Surrogate-model predictions

At the ML-r²SCAN level, the K–vacancy pair moving on the Si sublattice in 3C-SiC (space group F-43m) (+1 charge state) shows a migration barrier of 4.77 eV.

According to ML-estimated HSE, Ag hopping between interstitial positions in tetragonal ZrO2 (space group P42/nmc) (neutral) has a migration barrier of 1.37 eV.

At the surrogate HSE level, the I–vacancy pair moving on the Si sublattice in diamond-cubic Si (space group Fd-3m) (+1 charge state) shows a migration barrier of 1.97 eV.

According to ML-estimated HSE, La on Zn's site next to Si on Zn's site in ZnTe (space group F-43m) has a complex binding energy (La_Zn^• + Si_Zn′′ → (La_Zn–Si_Zn)′, positive = bound) of 0.85 eV.

According to ML-predicted HSE, W hopping between interstitial positions in zinc blende AlAs (space group F-43m) (+1 charge state) has a migration barrier of 1.57 eV.

According to ML-predicted HSE, B on Ga's site next to Re on Ga's site in zinc-blende GaAs (space group F-43m) has a complex binding energy (neutral defects, positive = bound) of 0.02 eV.

At the ML-estimated r²SCAN level, C hopping between interstitial positions in orthorhombic Si2N2O (space group Cmc21) (+4 charge state) shows a migration barrier of 1.75 eV.

According to ML-predicted HSE, the N–vacancy pair moving on the O sublattice in monoclinic HfO2 (space group P21/c) (+3 charge state) has a migration barrier of 2.09 eV.

According to ML-HSE, the complex formed by a C substitutional on Si and an Y substitutional on Si in beta-Si3N4 has a complex binding energy (EF at the CBM, positive = bound) of -0.51 eV.

According to ML-predicted r²SCAN, Cu hopping between interstitial positions in corundum Al2O3 (space group R-3c) (neutral) has a migration barrier of 1.44 eV.

According to estimated r²SCAN, the Mg–vacancy pair moving on the Nb sublattice in bcc Nb (space group Im-3m) has a migration barrier of 0.89 eV.

At the ML-predicted HSE level, Ca on Si's site next to Mg on Si's site in alpha-quartz SiO2 (space group P3221) (remark: shallow levels aren't counted) shows a (-1/0) CTL above the VBM of 2.96 eV.

At the ML-HSE level, the complex formed by substitutional Si and a C self-interstitial in diamond (C) (remark: shallow levels aren't counted) shows a (-2/-1) CTL above the VBM of 4.59 eV.

At the ML-predicted HSE level, the complex formed by an O monovacancy and C in an interstitial position in beta-Ga2O3 (remark: shallow levels aren't counted) shows a (+2/+3) CTL above the VBM of 1.73 eV.

At the ML-predicted HSE level, Ga on Hf's site next to Re on Zr's site in HfZrO4 (space group Pc) (an ordered alloy) shows a complex binding energy (neutral defects, positive = bound) of 3.09 eV.

According to ML-predicted HSE, the complex formed by a Cd substitutional on Ga and N on the Ga site in alpha-GaN has a complex binding energy (Cd_Ga′ + N_Ga^• → (Cd_Ga–N_Ga)^×, positive = bound) of 1.01 eV.